Rough figures, taken from calculations and perturbed at random

| formula | symmetry | case | theory | remark | result |
|---|---|---|---|---|---|
| LaAlO3 | R-3c | interstitial In diffusion, rhombohedral, charge +3 | approximate r2SCAN | The lowest form distorts the whole of the smaller supercell, so paths through it had only the larger one's lighter search | kinetic barrier to long-range diffusion (in all three dimensions) 1.46 eV |
| Ge | - | 0 state of As interstitial, diamond-cubic, unpaired electrons: 1 | approximate r2SCAN | - | migration enthalpy (in all three dimensions) 0.48 eV |
| WS2 | P63/mmc | interstitial Hf diffusion, bulk 2H, charge 0 | approximate r2SCAN | In r2SCAN a form with the displaced host atom further from the guest, or the host further rearranged, lies up to 0.2 eV below the lowest compact form; If the spin changes on the way, to 2 unpaired electrons, the barrier in r2SCAN could be as low as 0.64 eV; If the spin changes on the way, to 2 unpaired electrons, the barrier in HSE06 could be as low as 0.69 eV | migration barrier (within the (0 0 1) plane) 0.55 eV |
| ZnTe | - | Cl_Te bound to a nearest-neighbour Te vacancy, q = +1, zinc-blende | approximate r2SCAN | - | migration enthalpy (in all three dimensions) 1.89 eV |